Output of a DFT surrogate for known or invented materials (not simulated directly)

At the ML-DFT-r2SCAN level, Be<sub>15</sub>ZnO<sub>16</sub> (space group R3m) shows a pressure coefficient of the band gap dE_g/dP of 36 meV/GPa.
At the ML-DFT-r2SCAN level, CuAl<sub>9</sub>Ti<sub>7</sub>Er<sub>7</sub>Sr (space group F-43m) shows a product of electrical resistivity ρ and carrier mean free path λ of 48 ×10⁻¹⁶ Ω m².
At the ML-DFT-r2SCAN level, the Va<sub>Hg</sub><sup>0</sup> defect in HgTi<sub>3</sub>N (space group Pm-3m) (μ_Hg at the Hg-rich limit) shows a change in net magnetic moment of 0.0 μB.
According to ML-DFT-r2SCAN, Ga<sub>2</sub>InSc (space group Cmcm) has a small-sphere absorption in water over the 400–700 nm range of 11 μm²/μm³.